Estimated by a model fitted to DFT

According to ML-estimated HSE06, the O_i defect and N at a site normally held by C on neighbouring sites in diamond (remark: shallow levels aren't counted) has a transition level above valence band (+1/-1) of 2.26 eV.

According to ML-estimated HSE06, substitutional Sc on the Hf sublattice beside a Cd atom occupying a Hf site in HfZrO4 (Pc) (an ordered alloy) (remark: shallow levels aren't counted) has a transition level above valence band (0/-1) of 0.95 eV.

According to estimated HSE06, tellurium replacing an oxygen atom paired with interstitial hydrogen in α-Al2O3 (remark: shallow levels aren't counted) has a +5/+3 level relative to the VBM of 0.23 eV.

According to surrogate HSE06, the B_C-Ni_i pair in 4H-SiC (remark: shallow levels aren't counted) has a +1/0 level, VBM-referenced of 0.95 eV.